{"compound": "GeMnO4", "space_group": "Cmmm, No. 65", "method": "ML-r²SCANh", "predicted band gap [eV]": 2.0}
{"compound": "4H SiC (11-20) on top of I4/mmm Gd2BiO2 (001)", "method": "ML-r²SCAN+rVV10", "remark": "this method failed a lab check", "work of separation [J/m²]": 2.9}
{"compound": "YTi2In", "space_group": "I4/mmm, No. 139", "system": "(112) slab", "method": "ML-r²SCAN", "surface energy [J/m²]": 1.3}
{"compound": "Si3Ni6Ag10Pt5Au3", "space_group": "P6_3/mmc, No. 194", "method": "ML-r²SCAN", "bulk modulus [GPa]": 156}
{"compound": "LiCu2As4H10O18", "space_group": "R3, No. 146", "method": "ML-r²SCAN+U", "shear modulus [GPa]": 24}
{"compound": "CaLaGa3S7", "space_group": "P2_1, No. 4", "system": "F dopant on a S site", "method": "ML-r²SCAN with HSE06 band edges", "remark": "further charges may be stable", "transition level above valence band (0/-1) [eV]": 2.2}
{"compound": "RbIn3Ga3Sb7", "space_group": "P2_1, No. 4", "system": "Ce dopant on an In site", "method": "ML-r²SCAN+rVV10 with HSE06 band edges", "remark": "further charges may be stable", "transition level above valence band (+1/0) [eV]": 0.1}
{"compound": "Zn2CoWO6", "space_group": "R3, No. 146", "system": "(10-10) slab", "method": "an ML model of the study of adsorption in HSE06+D4 (starting from r²SCAN's structures)", "adsorption energy of CO by HSE06+D4 [eV]": -0.6}
{"compound": "Al3FeIr2PdCl", "space_group": "R3m, No. 160", "method": "ML-r²SCAN", "formation energy [eV per atom]": -0.7}
{"compound": "monolayer PbI2 contacted by Sb (0001)", "method": "ML-r²SCAN+rVV10", "unrelaxed work of separation [J/m²]": 0.2}
{"compound": "Si1−xGex (x = 0.15625)/Si1−xGex (x = 0.5) interface on a (001) Si0.75Ge0.25 substrate", "method": "ML-HSE06 + SOC", "remark": "this method failed a lab check", "electron barrier from the first layer into the second [eV]": 0.2}
{"compound": "BaZrIn", "space_group": "I4_1/amd, No. 141", "method": "ML-r²SCAN", "bulk modulus [GPa]": 34}
{"compound": "CeThZr6O16", "space_group": "Cm", "method": "ML-r²SCAN", "remark": "without LO-TO splitting", "highest zone-center phonon frequency [cm⁻¹]": 711}
{"compound": "cobalt-nickel-phosphorus amorphous alloy (59 at.% Co, 18 at.% Ni and 23 at.% P)", "method": "ML-r²SCAN", "remark": "a learned potential made the glass", "formation energy [eV/atom]": -0.2}
{"compound": "La2CuInSe5", "space_group": "Cmc21", "method": "ML-r²SCAN", "remark": "without LO-TO splitting", "highest zone-center phonon frequency [cm⁻¹]": 230}
{"compound": "monolayer BiOI contacted by Cd (10-10)", "method": "ML-r²SCAN+rVV10 with HSE06 band edges", "remark": "this method failed a lab check", "electron barrier [eV]": -0.4}
{"compound": "Y2Au3Ga4Ge", "space_group": "P-4m2, No. 115", "method": "ML-r²SCAN", "plasma frequency [eV]": 4.6}
{"compound": "monolayer Bi2Te3 contacted by Tl (0001)", "method": "ML-r²SCAN+rVV10", "unrelaxed work of separation [J/m²]": 0.5}
{"compound": "Co3Rh4Ir2Pt6", "space_group": "I4/mmm, No. 139", "method": "ML-GGA-PBEsol", "shear modulus [GPa]": 141}
{"compound": "niobium metal", "space_group": "P6_3/mmc, No. 194", "system": "isolated Cr solute atom", "method": "ML-r²SCAN", "heat of solution from its element [eV]": 0.5}
{"compound": "Ba3NiSb2O9", "space_group": "P63/mmc", "system": "W on Sb's site", "method": "ML-r²SCAN with HSE06 band edges", "remark": "further charges may be stable", "transition level above valence band (+1/0) [eV]": 3.6}
{"compound": "amorphous SiO2–HfO2 dielectric stack incorporating a layer of Sr–Y–O with cation fractions of 50% Sr and 50% Y", "method": "ML-r²SCAN", "remark": "a learned potential made the glass; this method failed a lab check; the HfO2 is largely crystalline", "threshold shift [V]": -0.84}
{"compound": "KxAg1−xTaO3 (x = 0.5)/LaScO3 interface on a (001) BaTiO3 substrate", "method": "an ML model of a dielectric-dependent hybrid + SOC", "remark": "this method failed a lab check", "hole barrier from the first layer into the second [eV]": 0.2}
{"compound": "Ga(010) on Al2O3(11−20) (corundum structure)", "method": "ML-r²SCAN+rVV10 with HSE06 band edges", "electron barrier [eV]": 3.1}